Q: What does ML-r2SCAN+rVV10 give for amorphous Si₆₄N₂₆C₁₀ (ρ = 2.230 g/cm³) (remark: a learned potential made the glass)?
A: The formation energy per atom (E_form) is -0.20 eV atom⁻¹.

Q: What does ML-DFT-r2SCAN give for amorphous Al64Mo36 oxide (remark: a learned potential made the glass)?
A: The static relative permittivity ε_r is 10.2.

Task: estimate the ML-r2SCAN+rVV10 result for amorphous 37.9Al₂O₃–62.1WO₃ (mol%) (remark: a learned potential made the glass).
Answer: formation energy per atom (E_form) -2.64 eV atom⁻¹

Task: estimate the ML-r2SCAN with HSE06's shift result for amorphous Sr75La14B11 oxide (remark: a learned potential made the glass; this method failed a lab check).
Answer: predicted Tauc-plot optical bandgap 4.17 eV

Task: estimate the ML-r2SCAN+rVV10 with HSE06 band edges result for Pm-3m KMgF3(100) on I41/a HfGeO4(001).
Answer: valence band offset ΔE_v (positive if lower in the substrate) -1.26 eV

Q: What does ML-r2SCAN, from the Fermi surface give for La₂Mg₃ in I4/mmm, #139?
A: The mean plasma energy ħω_p is 2.93 eV.

Task: estimate the ML-DFT-r2SCAN result for a neutral N monovacancy in Nb₂P₂N₃O in I4/mmm, #139 (nitrogen chemical potential at its upper limit).
Answer: energy of formation 2.07 eV

Task: estimate the ML-r2SCAN+rVV10 result for a bilayer of Co(OH)₂ (remark: this method failed a lab check).
Answer: reversible work of separation per unit interface area 0.621 J/m2

Task: estimate the ML-DFT-r2SCAN result for Li₅NdTiP₈ in P2/c, #13 (remark: without LO-TO splitting).
Answer: highest phonon wavenumber at q = 0 (without LO–TO splitting) 488 cm-1

Q: What does ML-DFT-r2SCAN give for TaPd2 on ZnSe(001)?
A: The interfacial energy is 1.00 J/m2.

Q: What does ML-r2SCAN+rVV10 give for WSi₂N₄ monolayer in contact with Ti₂CCl₂?
A: The unrelaxed work of separation W_sep is 0.29 J/m2.

Q: What does ML-DFT-HSE06 give for Rb₂MgBr₂F₂ in I4/mmm, #139?
A: The predicted energy gap is 5.92 eV.

Task: estimate the ML-r2SCAN+U result for BaLaPb₂O₅ in Cm, #8.
Answer: shear modulus 34.1 GPa

Q: What does ML-r2SCAN+rVV10 with HSE06 band edges give for Fm-3m Cu(110) on I4/mmm La2O2Te(102) (remark: this method failed a lab check)?
A: The Schottky barrier Φ_n is 1.38 eV.

Task: estimate the ML-DFT-HSE06 result for Ca₂BiGaSe₅ in Cmc2₁, #36.
Answer: formation energy -1.26 eV atom⁻¹

Task: estimate the ML-DFT-HSE06 result for C2H6BaN4O5 in P21212.
Answer: optical dielectric constant 2.50